- interface between Ag3In and GaP(100): ML-r²SCAN interface energy 0.81 J/m2
- C2/m NbAs2(20-1) on C2/m AlNbO4(001): ML-r²SCAN+rVV10 with HSE06 band edges (remark: this method failed a lab check) electron barrier height 1.14 eV
- melt-quenched amorphous antimony-tellurium-selenium (24 at.% Sb, 66 at.% Te and 10 at.% Se): ML-r²SCAN+D3 (remark: a learned potential made the glass) energy of formation 0.01 eV per atom
- MnP-type NiGe(210) covered by TiN(001): ML-r²SCAN+rVV10 (remark: this method failed a lab check) work of separation W_sep 1.46 J/m2
- Hg3Ge3MoAs3S14(001) (space group #1): ML-r²SCAN ionisation energy 5.39 eV
- Y3Fe2Hg (space group #164): ML-r²SCAN+rVV10 shear modulus 29.6 GPa
- MgPuO3 (space group R-3): ML-r²SCAN+U (remark: without LO-TO splitting) top zone-centre optical mode 599 cm-1
- amorphous Nb41Ti39Si12W8 oxide: ML-r²SCAN+rVV10 (remark: a learned potential made the glass) dens. 4.09 g/cm^3
- melt-quenched amorphous Hf19.3Zr9.3Zn7.1O64.3: ML-r²SCAN+rVV10 (remark: a learned potential made the glass) dens. 7.89 g/cm^3
- Be14GeSe16 (space group #8): ML-r²SCAN+rVV10 predicted bandgap 1.15 eV
- In4GeSb2Te (space group I-42m): ML-r²SCAN and r²SCAN+rVV10 static relative permittivity 17.8
- RbErTi2O6 (space group #31): ML-r²SCANh static relative permittivity 42.3
- Ti3B2 (space group #65): ML-r²SCAN shear modulus 138 GPa
- ML InSe on a Cd(0001) electrode: ML-r²SCAN+rVV10 with HSE06 band edges (remark: this method failed a lab check) electron barrier height 0.05 eV
- Bi3FeO6 (space group #36): ML-HSE optical permittivity ε_opt 5.69
- Bi2CuRuO6(101) (space group #14): ML-r²SCAN ΔE_H* (r2SCAN) -0.82 eV
- A15 W, dilute-limit Ge incorporation: ML-r²SCAN E_sol relative to the pure solute element 0.83 eV
- Np3PaMn3CrN8 (space group #35): ML-r²SCAN, quasi-harmonic to first order direction-averaged linear expansion coefficient α_L(300 K) computed with the r2SCAN functional 8.0 ppm/K
- PdAu2Ga3 (space group #164): ML-r²SCAN ħω_p 7.18 eV
- amorphous MgO on monolayer WS2: ML-r²SCAN with hybrid band edges, after melting in r²SCAN (remark: this method failed a lab check) conduction-band offset ΔE_c (MgO relative to WS2) 2.62 eV
- Sr2IrNbO6 (space group C2/m): ML-DD-r²SCANH with spin-orbit coupling predicted bandgap 2.82 eV
- NaMgAs (space group #216): ML-r²SCAN shear modulus 31.3 GPa
- P-421m BaS3(001) on I4/mmm Sr3Ti2O7(001), fit 2: ML-r²SCAN+rVV10 with HSE06 band edges VBO (BaS3 relative to Sr3Ti2O7) -1.26 eV
- ReRu2Co(010) (space group #63): ML-r²SCAN workfunction 4.83 eV